Crystal  Symmetry  Functional  Remark  Result
Y4Si2C  C2/m  ML-HSE06 hybrid DFT  -  predicted bandgap energy 0.00 eV
IrRh electrode on Al2O3  -  ML-r2SCAN meta-GGA  a learned potential made the glass; this method failed a lab check  effective work function of the metal on the dielectric 4.89 eV